Neural-network predictions for possibly hypothetical materials.

1. amorphous gallium oxynitride (GaO₀.₁₉₁N₀.₈₇₂): ML-r2SCAN meta-GGA (remark: a learned potential made the glass) static dielectric constant ε0 12.0
2. Sb2Se2S [R3m]: ML-r2SCAN meta-GGA electronic part of the relative permittivity (εel) 20.4
3. SrMn(PO₄)F₂ [#14]: ML-HSE06 hybrid DFT predicted energy gap 3.27 eV
4. Mn₂₁Ga₂₀Si₂₄Mo₃ [#25]: ML-HSE06 hybrid DFT predicted energy gap 0.00 eV
5. film of La₂O₃ (011̄1) [P3̄m1] on Ca₂V₂O₇ (101) [P1̄]: ML-r2SCAN+rVV10 with HSE06 band edges valence band offset of La₂O₃ with respect to Ca₂V₂O₇ 1.13 eV
6. CdAl₃Sb₃Te [#25]: ML-r2SCAN meta-GGA r2SCAN electronic dielectric constant 9.5
7. amorphous Ga₀.₆₄H₀.₃₆ (1.812 g/cc): ML-r2SCAN+rVV10 (remark: a learned potential made the glass) Young's modulus of elasticity 60 GPa
8. ZnIn₂ [#123]: ML-r2SCAN meta-GGA E_f 0.04 eV/atom